Surrogate-model predictions

Formula  Theory  Remark  Work of separation per unit area [J/m²]
trigonal ZrS2(0001)/trigonal BaMg2Sb2(0001)  ML-predicted r²SCAN+rVV10  -  0.49
pyrite-type PdAs2(100)/monoclinic Pt6Si5(001)  ML-predicted r²SCAN+rVV10  -  2.14
cubic AcH2(111)/Ruddlesden-Popper Ba2ZrS4(001)  ML-predicted r²SCAN+rVV10  this method failed a lab check: work of separation  0.87
rhombohedral Ba2NF(0001)/cubic AlP(111)B  ML-predicted r²SCAN+rVV10  -  1.57
cubic KZnF3(110)/cubic SrTiO3(110)  ML-predicted r²SCAN+rVV10  -  2.3
L12 VRh3(100)/stannite Cu2CdGeTe4(001)  ML-predicted r²SCAN+rVV10  this method failed a lab check: work of separation  2.85
P4/mmm MnIr(110) on R-3m RbLuS2(0001)  ML-predicted r²SCAN+rVV10  this method failed a lab check: work of separation  0.4
cubic RbCaF3(100)/cubic K2SnCl6(100)  ML-predicted r²SCAN+rVV10  -  0.28
hexagonal La(0001)/rhombohedral RbHoSe2(10-14)  ML-predicted r²SCAN+rVV10  this method failed a lab check: work of separation  1.11
tetragonal Co2B(110)/hexagonal YGa2(11-20)  ML-predicted r²SCAN+rVV10  -  4.03
1T'-MoTe2(001)/rhombohedral MoS2(0001)  ML-predicted r²SCAN+rVV10  this method failed a lab check: work of separation  0.27
Fm-3m CsH(100) on Pnma Sr3SiO(010)  ML-predicted r²SCAN+rVV10  -  0.63